Surrogate-model predictions

We ran surrogate r2SCAN+rVV10 on cubic ZnS (110) on RbCaF3 (110) and found that its work of separation is 0.72 J/m².
We ran surrogate r2SCAN+rVV10 on Mg (10-10) on ZnSiO3 (100) (remark: this method failed a lab check: work of separation) and found that its work of separation is 2.31 J/m².